Task: estimate the ML-r²SCAN with HSE06 band edges result for N_{O} in calcium gallate (CaGa2O4) in P2_1/c, No. 14 (remark: further charges may be stable).
Answer: ε(0/-) − E_v 2.96 eV

Task: estimate the ML-HSE06 hybrid DFT result for Be_{Al} in BaAlBS3F2 in P312, No. 149 (remark: further charges may be stable).
Answer: ε(0/-) − E_v 0.84 eV

Q: What does ML-HSE06 hybrid DFT give for Cr_{In} in In3CuP2Te2 in P-4m2, No. 115 (remark: further charges may be stable)?
A: The ε(0/-) − E_v is 0.38 eV.

Task: estimate the ML-HSE06 hybrid DFT result for Sn_{Ge} in germanium(IV) nitride (Ge3N4) in P6_3/m, No. 176 (remark: further charges may be stable).
Answer: ε(0/-) − E_v 3.74 eV